Machine-learning estimates, not calculations

ML-estimated DFT-r2SCAN run on bulk 2H-tungsten disulphide, Ga_i migration, q=+1 finished: migration barrier = 1.34 eV
ML-DFT-HSE06 run on SiC [P63mc], W migration by the interstitial mechanism, 4H, charge +2 finished: migration barrier = 2.72 eV
ML-estimated DFT-r2SCAN run on Y2O3 [Ia-3], N migration by the interstitial mechanism, bixbyite, charge +3 finished: migration barrier = 0.97 eV
estimated DFT-r2SCAN run on zinc blende gallium(III) arsenide, Hf_i migration, q=+1 finished: migration barrier = 2.01 eV
surrogate DFT-HSE06 run on zinc blende cadmium(II) telluride, Hf_i migration, q=+1 finished: migration barrier = 1.22 eV
ML-predicted DFT-r2SCAN run on diamond-cubic elemental silicon, W_i migration, q=0 finished: migration barrier = 1.9 eV
estimated DFT-r2SCAN run on ZnSe [F-43m], Ti migration by the interstitial mechanism, zinc-blende, charge +2 finished: migration barrier = 1.21 eV
ML-DFT-r2SCAN run on fcc elemental silver, diffusion of the Ta_Ag-V_Ag complex finished: migration barrier = 0.7 eV
ML-estimated DFT-r2SCAN run on rock salt magnesia, Ti_i migration, q=0 finished: migration barrier = 1.03 eV
ML-estimated DFT-r2SCAN run on bixbyite scandium(III) oxide, Hf_i migration, q=+2 finished: migration barrier = 2.28 eV
ML-DFT-r2SCAN run on ZnTe [F-43m], P migration by the interstitial mechanism, zinc-blende, charge +3 finished: migration barrier = 1.11 eV
ML-predicted DFT-r2SCAN run on orthorhombic disilicon dinitride oxide, Al_i migration, q=0 finished: migration barrier = 0.93 eV
surrogate DFT-r2SCAN run on wurtzite aluminium nitride, Ti_i migration, q=+4 finished: migration barrier = 2.14 eV
ML-estimated DFT-HSE06 run on rutile germanium oxide, B_i migration, q=+3 finished: migration barrier = 0.91 eV
ML-estimated DFT-HSE06 run on fluorite-type calcium difluoride, Br_i migration, q=+3 finished: migration barrier = 1.84 eV
ML-predicted DFT-r2SCAN run on In2O3 [Ia-3], Ti migration by the interstitial mechanism, bixbyite, charge +2 finished: migration barrier = 1.53 eV
estimated DFT-r2SCAN run on zinc blende ZnS, Re_i migration, q=+2 finished: migration barrier = 1.07 eV
ML-predicted DFT-r2SCAN run on zinc blende gallium(III) phosphide, Mo_i migration, q=0 finished: migration barrier = 1.16 eV
ML-estimated DFT-r2SCAN run on anatase titania, Cr_i migration, q=+6 finished: migration barrier = 1.85 eV
estimated DFT-r2SCAN run on zinc blende gallium(III) antimonide, diffusion of the Si_Ga-V_Ga complex, q=-2 finished: migration barrier = 1.83 eV
ML-predicted DFT-HSE06 run on tetragonal strontium titanium oxide, Ni_i migration, q=+1 finished: migration barrier = 1.13 eV
ML-predicted DFT-r2SCAN run on rhombohedral lanthanum aluminum oxide, Sn_i migration, q=+2 finished: migration barrier = 1.56 eV
estimated DFT-r2SCAN run on WC-type tantalum mononitride, diffusion of the Co_N-V_N complex finished: migration barrier = 4.39 eV
estimated DFT-HSE06 run on diamond-cubic carbon, diffusion of the Cu_C-V_C complex, q=-2 finished: migration barrier = 7.26 eV